Surrogate-model predictions

compound	space group	system	functional	remark	result
monoclinic HfO2	P21/c	extra C atom between lattice sites in the first coordination shell of the W-on-Hf substitution	ML-estimated HSE06	-	binding energy for all-neutral constituents 1.47 eV
HfSiO4	I41/amd	complex of substitutional Zn on the Hf site and Y at a site normally held by Si at nearest-neighbour separation	ML-estimated HSE06	shallow levels aren't counted	+2/+1 level, VBM-referenced 0.01 eV
rutile GeO2	P42/mnm	N_O-Zr_Ge complex	ML-estimated HSE06	-	binding energy, neutral complex from neutral partners -0.27 eV
Ge	-	Hf_int in the +1 charge state, diamond-cubic	ML-predicted HSE06	-	migration barrier 1.91 eV